Estimated by a model fitted to DFT

| crystal | method | remark | work of separation [J/m²] |
|---|---|---|---|
| bcc W(100) on Bi2Te2Se(0001) | surrogate r2SCAN+rVV10 | this method failed a lab check: work of separation | 2.26 |
| AlGaN2(010) [wurtzite (10-10)] on MgGeN2(100) | surrogate r2SCAN+rVV10 | - | 3.75 |
| P63/mmc MoTe2(0001) on R-3m Ba2PCl(0001) | surrogate r2SCAN+rVV10 | - | 0.16 |
| ZnTe(110) on InNbO4(110) | surrogate r2SCAN+rVV10 | - | 0.55 |